Task: estimate the ML-r²SCAN result for Zr4ZnAs in P4/mcc.
Answer: formation energy -0.60 eV per atom